Calculated results with some random noise added

approximate HSE06 gives aluminum in place of one silicon atom paired with magnesium on the silicon site in 4H-SiC a Fermi-level-dependent binding energy at mid-gap of -0.42 eV.
approximate HSE06 predicts that Mg on the Zr site paired with Nb replacing a Zr atom in monoclinic ZrO2 (remark: the host may rearrange around Mg_Zr–Nb_Zr(+2); the host may rearrange around Mg_Zr(+1)) has a fixed-charge binding energy (q = +2) of -0.22 eV.
approximate HSE06 predicts that the Si_La-Sr_La pair in hexagonal La2O3 has a ε(0/-2) − E_V of 5 eV.
approximate HSE06 gives the Sc_Ga-Ga_i pair in wurtzite GaN (remark: Sc_Ga–Ga_i(+3) has rearranged away from the named sites) a binding energy evaluated at mid-gap of 1.13 eV.